We used a machine-learned model to estimate what the named method would give for every value below; these are not calculations or measurements. Some random noise has been added.

[surrogate r2SCAN+rVV10] The separation energy per unit area (after relaxation, impurity kept on the side that minimizes the energy) for an interface holding 8.8e14 atoms/cm² of Mg between titanium nitride (001) and Hf-ended hafnium diboride (0001) (remark: this method has passed no lab check, and failed one on pairs that react) is 1.7 J/m².
The surrogate r2SCAN film-substrate work of separation (including relaxation, with the impurity remaining on the surface where it is more stable) for palladium (111) in contact with WC-ended ditungsten carbide (110) across an interface containing B at 0.24 monolayer coverage (remark: not checked against measurements) is 3.1 J/m².
Surrogate r2SCAN interfacial work of separation (both surfaces relaxed, impurity retained by the one that binds it more strongly) for the copper (111)-on-tantalum(V) nitride (011) interface carrying 0.39 ML of O (remark: not checked against measurements): 1.5 J/m².
Checked the surrogate r2SCAN work of separation for the nickel (001)/corundum-type alumina (11-20) stack with B impurities at 9.8e14 cm⁻² between the layers (remark: not checked against measurements) and got 1.05 J/m².
Within surrogate r2SCAN+rVV10, the film-substrate work of separation (including relaxation, with the impurity remaining on the surface where it is more stable) for the molybdenum (110)-on-polar orthorhombic hafnia-type hafnium oxide (100) interface carrying 9.9e14 atoms/cm² of Mn (remark: this method failed a lab check: a work of adhesion's change between two substrates) comes to 2.2 J/m².
Q: What is the surrogate r2SCAN relaxed work of separation (impurity left on the energetically preferred surface) for tungsten (110) on rhodium silicide (001) with C at a dose of 4.6e14 cm^-2 between them (remark: not checked against measurements)? A: 2.7 J/m².
With the surrogate r2SCAN functional, the relaxed work of adhesion for gold (111) deposited over Cl at a dose of 4.4e14 cm^-2 on vanadium monoboride (101) (remark: not checked against measurements) works out to 0.73 J/m².
The predicted relaxed work of separation (impurity left on the energetically preferred surface) for titanium nitride (001) on tungsten disilicide (001) with 12.2 atoms/nm² of Cl trapped beneath the film (remark: this method has passed no lab check, and failed one on pairs that react), using surrogate r2SCAN+rVV10, is about 2.7 J/m².
According to surrogate r2SCAN, the relaxed film-substrate work of separation for copper (001)/polar orthorhombic hafnia-type hafnium oxide (110) with Al impurities at 5.5e14 cm⁻² between film and substrate (remark: not checked against measurements) equals about 2.4 J/m².
The surrogate r2SCAN+rVV10 number for the work of separation (relaxed separated slabs minus the joined interface, per unit area, with the impurity on its preferred side) of the titanium nitride (001)/baddeleyite-type hafnium oxide (111) junction incorporating N at an areal density of 8.2 nm^-2 (remark: this method failed a lab check: a work of adhesion's change between two substrates) is 0.40 J/m².
Going by surrogate r2SCAN, the work of separation after relaxation for the silver (111)/TaN-ended ditantalum nitride (-12-11) boundary decorated with Cl at an areal density of 12.7 nm^-2 (remark: not checked against measurements) should be 0.4 J/m².
Going by surrogate r2SCAN, the work of separation after relaxation for CuAu (101) in contact with Zr-ended zirconium diboride (0001) across an interface containing Cl at a dose of 9.0e14 cm^-2 (remark: not checked against measurements) should be about 0.12 J/m².
For the copper (111)-on-B-ended dimolybdenum boride (001) interface carrying S at 4.9 atoms per nm² (remark: not checked against measurements), the relaxed separation energy per unit area at the surrogate r2SCAN level of theory is 1.0 J/m².
Property: interfacial work of separation (both surfaces relaxed, impurity retained by the one that binds it more strongly); system: the cadmium (0001)/Al-ended aluminum diboride (0001) junction incorporating an amount of Cl equivalent to 1/4 ML (remark: this method has passed no lab check, and failed one on pairs that react); surrogate r2SCAN+rVV10 value: about 0.6 J/m².
For the tungsten (110)/magnesium oxide (110) interface with Cl at 6.7 atoms per nm² (remark: this method failed a lab check: a work of adhesion's change between two substrates), the work of separation after relaxation expected from surrogate r2SCAN+rVV10 is 0.5 J/m².
With the surrogate r2SCAN+rVV10 functional, the relaxed separation work for an interface holding P at an areal density of 7.6 nm^-2 between indium (101) and hafnium carbide (001) (remark: this method has passed no lab check, and failed one on pairs that react) works out to 0.45 J/m².
